Rough figures, taken from calculations and perturbed at random

Task: estimate the approximate HSE result for Co_i migration in 3C-SiC (F-43m, #216) (charge state 0, unpaired electrons: 1).
Answer: migration barrier in all three dimensions 2.27 eV

Q: What does approximate HSE give for the aluminum-carbon pair (Al_Hf–C_O) in Hf1 O4 Zr1 (Pc, #7) (chemically ordered alloy)?
A: The E_bind ((Al_Hf–C_O) (q = 0) formed from Al_Hf (q = -1) + C_O (q = +1), energy cost of separating the pair) is 1.73 eV.

Task: estimate the approximate HSE result for the tellurium-hydrogen pair (Te_As–H_i) in CuAu-type InGaAs2 (chemically ordered alloy) (remark: the host may rearrange around Te_As–H_i(0)).
Answer: (0/+2) CTL above the VBM 0.35 eV

Task: estimate the approximate HSE result for the carbon-nitrogen pair (C_Al–N_O) in alpha-Al2O3 (R-3c, #167) (remark: C_Al–N_O(+4) has rearranged away from the named sites).
Answer: (0/+4) CTL above the VBM 1.59 eV

Task: estimate the approximate HSE result for the yttrium-fluorine pair (Y_Hf–F_i) in monoclinic HfO2 (remark: Y_Hf–F_i(+1) can rearrange into a lower defect; Y_Hf–F_i(+1) is lower with its parts further apart; the host may rearrange around Y_Hf–F_i(+1); a lower state of Y_Hf–F_i(+1) may be missing; Y_Hf–F_i can rearrange into a lower defect; F_i(+1) can rearrange into a lower defect; F_i can rearrange into a lower defect).
Answer: E_bind ((Y_Hf–F_i) (q = +1) formed from Y_Hf (q = 0) + F_i (q = +1), energy cost of separating the pair) 1.11 eV

Q: What does approximate HSE give for Mg on Zn's site next to W on In's site in InGaZnO4 (P2/m) (an ordered alloy)?
A: The E_bind ((Mg_Zn–W_In) (q = +1) formed from Mg_Zn (q = 0) + W_In (q = +1), energy cost of separating the pair) is 0.02 eV.

Q: What does approximate HSE give for the aluminum-yttrium pair (Al_Ge–Y_Ge) in α-quartz GeO2 (remark: Al_Ge–Y_Ge can rearrange into a lower defect; Y_Ge can rearrange into a lower defect)?
A: The E_bind ((Al_Ge–Y_Ge) (q = -2) formed from Al_Ge (q = -1) + Y_Ge (q = -1), energy cost of separating the pair) is -0.85 eV.

Task: estimate the approximate HSE result for the phosphorus-selenium pair (P_In–Se_P) in In1 P1.
Answer: E_bind ((P_In–Se_P) (q = +2) formed from P_In (q = +1) + Se_P (q = +1), energy cost of separating the pair) -0.03 eV

Q: What does approximate HSE give for the aluminum-zinc pair (Al_Ga–Zn_Ga) in beta-Ga2O3 (C2/m, #12)?
A: The acceptor ionization energy (-1/0) is 1.23 eV.

Q: What does approximate HSE give for the nitrogen-scandium pair (N_O–Sc_Zr) in monoclinic ZrO2 (P21/c, #14)?
A: The (+1/+2) CTL above the VBM is 1.81 eV.

Q: What does approximate HSE give for Al on Si's site next to C on Si's site in α-quartz SiO2 (P3221)?
A: The E_bind (neutral defects, energy cost of separating the pair) is 1.47 eV.

Task: estimate the approximate HSE result for the chlorine-hydrogen pair (Cl_Te–H_i) in Te1 Zn1.
Answer: E_bind ((Cl_Te–H_i) (q = +2) formed from Cl_Te (q = +1) + H_i (q = +1), energy cost of separating the pair) 0.06 eV

Task: estimate the approximate HSE result for the aluminum-silicon pair (Al_Si–Si_Hf) in Hf1 O4 Si1 (I41/amd, #141) (remark: Al_Si–Si_Hf(+1) can rearrange into a lower defect; Al_Si–Si_Hf can rearrange into a lower defect; the host may rearrange around Al_Si–Si_Hf(+1); the host may rearrange around Al_Si–Si_Hf(+2)).
Answer: (+1/+2) CTL below the CBM 7.18 eV

Q: What does approximate HSE give for the carbon-hydrogen pair (C_Ge–H_i) in Ge (remark: at or just beyond a band edge in HSE06)?
A: The (0/+1) CTL above the VBM is 0.09 eV.

Task: estimate the approximate HSE result for the aluminum-carbon pair (Al_Si–C_i) in Si (remark: Al_Si–C_i can rearrange into a lower defect).
Answer: (-1/0) CTL below the CBM 0.39 eV

Task: estimate the approximate HSE result for Cl on S's site next to O on S's site in 2H-MoS2 (P63/mmc).
Answer: E_bind (neutral defects, energy cost of separating the pair) 0.42 eV